Predictions of a model fitted to DFT (not calculations):

Within ML-r²SCAN+rVV10 with HSE06 band edges, ML PdSe2/NiAl(110) (remark: this method failed a lab check) is found to have an electron Schottky barrier of 1.02 eV.
Within ML-r²SCAN+rVV10 with HSE06 band edges, ML Bi2Te3/Cd(0001) (remark: this method failed a lab check) is found to have an electron Schottky barrier of -0.80 eV.
Within ML-r²SCAN+rVV10 with HSE06 band edges, ML SnSe2/Mo(111) (remark: this method failed a lab check) is found to have an electron Schottky barrier of 0.34 eV.
Within ML-r²SCAN+rVV10 with HSE06 band edges, monolayer antimonene on AuIn2(111) (remark: this method failed a lab check) is found to have an electron Schottky barrier of 0.73 eV.
Within ML-r²SCAN+rVV10 with HSE06 band edges, monolayer phosphorene on Zr(0001) (remark: this method failed a lab check) is found to have an electron Schottky barrier of 0.80 eV.
Within ML-r²SCAN+rVV10 with HSE06 band edges, monolayer HfSe2 on Mg(0001) (remark: this method failed a lab check) is found to have an electron Schottky barrier of 0.19 eV.
ML HfS2/ZrC(100) was studied in ML-r²SCAN+rVV10 with HSE06 band edges (remark: this method failed a lab check), where its electron Schottky barrier equals 0.22 eV.
Within ML-r²SCAN+rVV10 with HSE06 band edges, ML ZrNCl/Cu(110) (remark: this method failed a lab check) is found to have an electron Schottky barrier of 0.05 eV.
Within ML-r²SCAN+rVV10 with HSE06 band edges, ML BiOCl/Y(10-10) (remark: this method failed a lab check) is found to have an electron Schottky barrier of 0.42 eV.
ML BiOBr/Ti2CCl2 was studied in ML-r²SCAN+rVV10 with HSE06 band edges (remark: this method failed a lab check), where its electron Schottky barrier equals -0.09 eV.
Within ML-r²SCAN+rVV10 with HSE06 band edges, ML TiS3/Ti2CCl2 (remark: this method failed a lab check) is found to have an electron Schottky barrier of 0.33 eV.
Within ML-r²SCAN+rVV10 with HSE06 band edges, ML Bi2Se3/TaC(100) (remark: this method failed a lab check) is found to have an electron Schottky barrier of -0.89 eV.